Machine-learning estimates for known or invented materials:

K₃Sc₂AcSe₆ (C2/m) by ML-r²SCAN + SOC => spin-splitting parameter α of the conduction band 0.0000 eV Å
B₁₂H₆O₄V₄ (P2₁/c) by ML-r²SCAN + SOC => spin-splitting parameter α of the conduction band 0.0000 eV Å
Cd₄Bi₆Se₁₃ (P-1) by ML-r²SCAN + SOC => spin-splitting parameter α of the conduction band 0.0000 eV Å
SrAg₂Se₂ (P-3m1) by ML-r²SCAN + SOC => spin-splitting parameter α of the conduction band 0.0000 eV Å
Cs₄HfS₄ (I-42m) by ML-r²SCAN + SOC => spin-splitting parameter α of the conduction band 0.0820 eV Å
CaTiSb(PO4)3 (R3c) by ML-r²SCAN + SOC => spin-splitting parameter α of the conduction band 0.0665 eV Å
C₉H₁₂N₂O₇S (P-1) by ML-r²SCAN + SOC => spin-splitting parameter α of the conduction band 0.0000 eV Å
C₁₅H₁₃Br₂ClS₂O₃ (P-1) by ML-r²SCAN + SOC => spin-splitting parameter α of the conduction band 0.0000 eV Å